formula & symmetry & system & functional & m_e* [m0] \\
\hline
orthorhombic Y3Mg2Ag3HgTe9 & No. 63 & - & ML-r²SCAN+rVV10 & 0.4 \\
Mg24Zn5P19N3 & P-1 & - & ML-r2SCAN & 0.7 \\
monoclinic BaTeO2(SO4) & No. 4 & - & ML-r²SCAN+rVV10 & 2.0 \\
hexagonal Cs3Bi7O9Te3 & No. 173 & - & ML-r2SCAN & 0.9 \\
monoclinic Sr2GeBr6 & No. 14 & - & ML-r²SCAN+rVV10 & 1.1 \\
HgCd3Br8 & R-3m & - & ML-r²SCAN+rVV10 & 0.3 \\
cubic Cs4HfSe4 & No. 218 & - & ML-r²SCAN+rVV10 & 0.5 \\
monoclinic Rb8CaAu2Cl8 & No. 8 & - & ML-r²SCAN+rVV10 & 1.1 \\
Na3CaBa2BiSb2 & Amm2 & - & ML-r²SCAN+rVV10 & 0.3 \\
orthorhombic CsAgI2 & No. 63 & - & ML-r²SCAN+rVV10 & 0.3 \\
tetragonal Cs2HgBr2F2 & No. 139 & - & ML-r²SCAN+rVV10 & 0.5 \\
monoclinic Li2Ti2O3Se2 & No. 12 & - & ML-r2SCAN & 1.3 \\
SrTmCuS3 & R-3 & - & ML-HSE06 with spin-orbit coupling where it matters, over all directions & 0.6 \\
orthorhombic SrTi3Nb4O17 & No. 63 & - & ML-r2SCAN & 1.1 \\
SrBiTe2F & P4/nmm & - & ML-r²SCAN+rVV10 & 0.15 \\
Nb3AsP6O24 & R3 & - & ML-r2SCAN & 7 \\
triclinic C9H12Cl2CuN4O3 & No. 2 & - & ML-r²SCAN+rVV10 & 22 \\
Y4N2O3 & C2/m & - & ML-r2SCAN & 0.8 \\
tetragonal MgIn3AgTe3Se3 & No. 81 & - & ML-r²SCAN+rVV10 & 0.14 \\
Ni3(BO3)2 & P31c & carriers: electrons & ML-HSE06 with spin-orbit coupling where it matters, over all directions & 9 \\
triclinic TeP3H16C26N3 & No. 2 & - & ML-r²SCAN+rVV10 & 5 \\
monoclinic KTaW5S12 & No. 6 & - & ML-r²SCAN+rVV10 & 1.5 \\
Hf3Pd4Sb4 & I-42m & - & ML-r2SCAN & 0.6 \\
orthorhombic Ba3Ag3AlSe6 & No. 36 & - & ML-r²SCAN+rVV10 & 0.27 \\